RuNi$_{3}$Ga (C2/c, #15) was studied in ML-r²SCAN, where its plasma frequency equals 3.1 eV. Within ML-r2SCAN+rVV10 with HSE06 band edges, hexagonal BeO(10$\bar{1}$0) covered by cubic NaF(100) is found to have a barrier height for holes going from the film to the substrate of -2.1 eV. Within ML-r²SCAN, the (111) surface of CsAs2LiGe4 (Pnma) is found to have an ionization potential of 3.4 eV. ordered Mg$_{0.8}$Zn$_{0.2}$S (Cmc2$_{1}$, #36) was studied in ML-r2SCAN, without spin-orbit coupling, over all directions, where its electron effective mass m* equals 0.27 m0. non-crystalline Sn$_{15.8}$Ga$_{11}$La$_{5.9}$Al$_{4.1}$O$_{63.2}$ was studied in ML-r2SCAN+rVV10 (remark: a learned potential made the glass), where its density equals 5.9 g/cm^3. SrBaGe$_{2}$Sb$_{4}$ (I$\bar{4}$, #82) was studied in ML-r²SCAN, where its formation energy equals -0.5 eV atom⁻¹. Within ML-r²SCAN, CoAs$_{3}$ (Im$\bar{3}$, #204) is found to have a B$_{0}$ of 124 GPa. non-crystalline boron-carbon (24 at.% B and 76 at.% C, ρ = 2.933 g/cm³) was studied in ML-r²SCAN (remark: a learned potential made the glass), where its total dielectric constant (electronic + ionic) equals 14. Within ML-r2SCAN+rVV10 with HSE06 band edges, Br on Fr's site in Fr5InTe4 (C2) (in the growth that favours it most) (remark: further charges may be stable) is found to have a defect formation enthalpy with the Fermi energy at midgap of 1.2 eV. Within ML-r²SCAN, amorphous Eu47Al31Si22 oxynitride with 39% N (remark: a learned potential made the glass) is found to have a per-atom formation energy of -2.3 eV atom⁻¹. Within ML-r²SCAN, the (33-1) surface of GdCo3Tc3AuO12 (Cc) is found to have an ionization potential of 4.8 eV. Within ML-r2SCAN+rVV10, Im-3m Cs(111) on P-6m2 WC(11-20) (remark: this method failed a lab check) is found to have a W$_{sep}$ of 1.1 J/m^2.